Rough figures, taken from calculations and perturbed at random.

The approximate dielectric-dependent hybrid + SOC value of the barrier height for holes going from KTa0.5Nb0.5O3 to YLuO3 for the KTa0.5Nb0.5O3–YLuO3 heterointerface, pseudomorphic on NdScO3(001) is about -0.34 eV.
The approximate HSE06 + SOC number for the barrier height for holes going from In0.625Ga0.375P to In0.6875Ga0.3125As0.375P0.625 of the InGaP (In content 62.5%)–In0.6875Ga0.3125As0.375P0.625 heterointerface, pseudomorphic on GaAs(001) is about -0.15 eV.
The entry for the Al0.8125Ga0.1875As0.4375Sb0.5625–AlAsSb (Sb content 37.5%) heterointerface, pseudomorphic on InP(001) records the approximate HSE06 + SOC barrier height for holes going from Al0.8125Ga0.1875As0.4375Sb0.5625 to AlAs0.625Sb0.375 as about 0.24 eV.
For the ZnCdS (Zn content 18.75%)–MgSSe (Se content 75%) heterointerface, pseudomorphic on GaAs(001), we find the approximate HSE06 + SOC barrier height for holes going from Zn0.1875Cd0.8125S to MgS0.25Se0.75 to be 0.15 eV.
The entry for the AlAsP (P content 50%)–AlGaAs (Al content 75%) heterointerface, pseudomorphic on GaAs(001) records the approximate HSE06 + SOC barrier height for holes going from AlAs0.5P0.5 to Al0.75Ga0.25As as about -0.2 eV.
Density functional theory with approximate HSE06 + SOC puts the barrier height for holes going from In0.1875Al0.125Ga0.6875P to In0.3125Ga0.6875As0.6875P0.3125 for the In0.1875Al0.125Ga0.6875P–In0.3125Ga0.6875As0.6875P0.3125 heterointerface, pseudomorphic on GaAs(001) at about -0.5 eV.
The approximate HSE06 + SOC data give the barrier height for holes going from In0.4375Ga0.5625As0.125P0.875 to Al0.75Ga0.25As0.8125P0.1875 for In0.4375Ga0.5625As0.125P0.875/Al0.75Ga0.25As0.8125P0.1875 on GaAs(001) as -0.22 eV.
Approximate HSE06 + SOC | the GaAs–In0.25Ga0.75As0.4375P0.5625 heterointerface, pseudomorphic on GaAs(001) | barrier height for holes going from GaAs to In0.25Ga0.75As0.4375P0.5625 | about 0.29 eV
Next is the Zn0.1875Mg0.8125S0.875Se0.125–ZnMgSe (Zn content 93.75%) heterointerface, pseudomorphic on GaAs(001), where approximate HSE06 + SOC puts the barrier height for holes going from Zn0.1875Mg0.8125S0.875Se0.125 to Zn0.9375Mg0.0625Se at -1.17 eV.
The short answer is that the approximate HSE06 + SOC barrier height for holes going from GaAs to GaAs0.375P0.25Sb0.375 for the GaAs–GaAs0.375P0.25Sb0.375 heterointerface, pseudomorphic on GaAs(001) is -0.5 eV.
Using approximate HSE06 + SOC, we find that the barrier height for holes going from Si0.6875Ge0.3125 to Si0.96875Ge0.03125 for the SiGe (Ge content 31.25%)–SiGe (Ge content 3.125%) heterointerface, pseudomorphic on Si(001) is 0.42 eV.
The table lists the approximate HSE06 + SOC barrier height for holes going from In0.5Ga0.5As0.5P0.5 to AlAs0.75P0.25 for the In0.5Ga0.5As0.5P0.5–AlAsP (P content 25%) heterointerface, pseudomorphic on GaAs(001) as about 0.6 eV.
